# Estimates from a network trained on simulations (not first-principles results)

ML-r²SCAN+rVV10 shifted to the HSE06 gap predicts that monoclinic C14H10NiN6O4 (Cc) has a predicted onset above band gap of 0.085 eV. ML-r²SCAN+SOC gives hexagonal AgIrP2S6 (P63) a conduction spin splitting of 25.1 meV. ML-r²SCAN shifted to the HSE06 gap gives TiSi3C4 (R3m) an onset of direct absorption at 10 per μm of 3.33 eV. ML-r²SCAN+rVV10 predicts that triclinic Ba2Sr3MgAg6As6 (P-1) has a bulk over shear modulus of 1.90. ML-r²SCAN predicts that tetragonal PdPt2Ge9 (P4/mmm) has an absorption of a small sphere in water (400 to 700 nm) of 10.5 μm²/μm³. ML-HSE06+SOC predicts that the interface of Al0.3125In0.6875P with In0.6875Al0.3125As0.3125P0.6875 (substrate: InAs(001)) has a predicted second layer's gap of 1.14 eV. ML-r²SCAN+rVV10 gives cubic AgSc5S8 (F-43m) (300 K) a median speed (heat carriers) of 2.38 km/s. ML-r²SCAN+U shifted to the HSE06 gap gives trigonal TiGeBr2Cl2F2 (P-3) a refractive index at long wavelengths of 2.04.